amorphous Al60Ti23Ni12Si5 oxide / ML-r2SCAN+rVV10 (remark: a learned potential made the glass) / energy of formation: -3.1 eV per atom
MgZn(SeO3)2 in P21/c, No. 14 / ML-r2SCAN / electronic dielectric constant: 3.4
BaAl2O4 (121) in Pnma, No. 62, from the bulk band edges / ML-HSE06 / IP: 6.5 eV
Ca2MgScAlSiSe8 in P21/m / ML-HSE06 / estimated band gap: 2.5 eV
ScCu3Si2 in P-42m, No. 111 / ML-r2SCAN / plasma frequency ωp: 4.4 eV
Ba2TeSe in P-4m2, No. 115 / ML-DD-r2SCANH with spin-orbit coupling / estimated band gap: 3.0 eV
Ag2HgGeS4 in Pc, No. 7, boron in an interstitial position (B_i), under the most favorable growth conditions for the defect / ML-r2SCAN with HSE06 band edges (remark: further charges may be stable) / defect formation energy at mid-gap: 1.5 eV
Li6Al6TeSe2S6O3 (11-20) in R3m, No. 160 / ML-r2SCAN / IP: 5.4 eV
La2Al5Cu5 in Cmmm, No. 65 / ML-r2SCAN / estimated band gap: 0.0 eV
GdNiC2 in Amm2, No. 38 / ML-r2SCAN / formation enthalpy: -0.4 eV per atom
Cu3TaTe4 in P-43m, No. 215, Cu_i migration, ion charge: 1, path: the easiest / ML-r2SCAN on a learned potential's paths / activation energy for migration: 0.3 eV
interface of In0.5Al0.5As0.3125P0.6875 with AlAsSb (Sb fraction 0.8125), strained to AlSb (001) / ML-HSE06 + spin-orbit coupling (remark: this method failed a lab check) / ΔEc (AlAs0.1875Sb0.8125 relative to In0.5Al0.5As0.3125P0.6875): 0.5 eV